Machine-learning estimates, not calculations

Compound, Space group, System, Theory, Result
m-ZrO2, -, "La substituting for Zr paired with an extra, interstitial Cu atom", estimated HSE06, binding energy for E_F pinned at the host's own trapped hole's level -0.03 eV
rutile TiO2, P42/mnm, F_i-N_i complex, ML-predicted HSE06, association energy for F_i(0) + N_i(+3) → F_i–N_i(+3) 0.49 eV
monoclinic HfO2, -, Nb-on-Hf substitution paired with the Fe interstitial at nearest-neighbour distance, ML-HSE06, binding energy of the complex formed via Nb_Hf(+1) + Fe_i(+2) → Nb_Hf–Fe_i(+3) -0.23 eV
CuAu-I ordered InGaAs2, P-4m2, "Si_In substitution beside Sc on the Ga site, an ordered alloy", ML-predicted HSE06, binding energy (positive if they attract) (Fermi level at the conduction band's bottom) 0.08 eV
cubic InP, F-43m, substitutional aluminum on the indium sublattice paired with a Be_i interstitial, ML-estimated HSE06, energy released by the reaction Al_In(0) + Be_i(0) → Al_In–Be_i(0) 0.16 eV
sinoite (Si2N2O), -, O on N's site next to interstitial Cl, ML-HSE06, complex binding energy with E_F at mid-gap 2.67 eV
cuprite (Cu2O), -, complex of Al substituting for Cu and substitutional Cl on the O sublattice, estimated HSE06, binding energy (positive if they attract) (Al_Cu(0) + Cl_O(+1) → Al_Cu–Cl_O(+1)) 0.8 eV
zinc-blende CdTe, -, nearest-neighbor pair of I at a Te site and As substituting for Te, ML-predicted HSE06, binding energy evaluated at the valence band's top -0.01 eV
wurtzite ZnO, -, "nearest-neighbor pair of an extra, interstitial sodium atom and an antimony atom occupying a zinc site", surrogate HSE06, complex binding energy for total charge +4 -1.45 eV
4H-SiC, -, nearest-neighbor pair of P substituting for Si and Mg on the C site, ML-HSE06, "complex binding energy, Mg_C(-2) + P_Si(+1) → Mg_C–P_Si(-1) 1.99 eV"
diamond-cubic Ge, Fd-3m, N in place of one Ge atom next to interstitial Co, ML-estimated HSE06, binding energy at E_F = the conduction band's bottom 1.14 eV
"hafnon, HfSiO4", -, Se_O-Zn_Si complex, estimated HSE06, binding energy (positive if they attract) (Se_O(+1) + Zn_Si(-1) → Se_O–Zn_Si(0)) 2.92 eV